| compound | space group | functional | elastic stiffness constant C11 [GPa] |
|---|---|---|---|
| Ni3SO6 | R-3 | ML-r²SCAN+U | 309 |
| ZrTiSn | I4/mmm | ML-DFT (r2SCAN) | 149 |
| ZnCoTe3O8 | C2 | ML-r²SCAN+U | 91 |
| Ti3MnSn4O15 | R-3m | ML-DFT (r2SCAN) | 357 |
| Mg2C | Fm-3m | ML-DFT (r2SCAN) | 217 |
| Ba6IrSnMg2 | R3 | ML-DFT (r2SCAN) | 30 |
| Sc6Ga3Ni3B8 | C2 | ML-DFT (r2SCAN) | 307 |
| Cu5CaO6 | C2/m | ML-DFT (r2SCAN) | 269 |
| PdSb2Bi2Se2 | C2/m | ML-r²SCAN+rVV10 | 81 |
| SmSc2IrO8 | Cmmm | ML-DFT (r2SCAN) | 345 |
| Y3Co2Si4 | C2/m | ML-DFT (r2SCAN) | 199 |
| Ni2Pd7Sb | C2/m | ML-DFT (r2SCAN) | 236 |
| Sc4Mn2O | I4/mmm | ML-DFT (r2SCAN) | 151 |
| NbNiAs | Pnma | ML-DFT (r2SCAN) | 295 |
| Ag2MgGeTe4 | I-4 | ML-r²SCAN+rVV10 | 54 |
| SnPd(NO4)2 | C2/m | ML-DFT (r2SCAN) | 70 |
| LiIrZr2 | Fm-3m | ML-DFT (r2SCAN) | 187 |
| LaCaRu4 | F-43m | ML-DFT (r2SCAN) | 162 |
| CoCaZn | Cm | ML-DFT (r2SCAN) | 87 |
| Fe2P3Ge | Pm | ML-DFT (r2SCAN) | 321 |
| USiTe | I4/mmm | ML-DFT (r2SCAN) | 135 |
| Mg3RuRh2Ga3 | P-62m | ML-DFT (r2SCAN) | 207 |
| Pr2SnO4(CO3) | P-1 | ML-DFT (r2SCAN) | 197 |
| BiZrTaO6 | P-31c | ML-DFT (r2SCAN) | 292 |